Surrogate-model predictions

NbIr₃ (110) [Pm3̄m] on an In₆S₇ (100) [P2₁/m] substrate by ML-predicted r²SCAN+rVV10 (remark: this method failed a lab check: work of separation) -> W_sep 2.88 J m⁻²
Fm-3m Ir2P(111) on I4/mmm Pt2Si(112) by ML-predicted r²SCAN+rVV10 -> W_sep 3.19 J m⁻²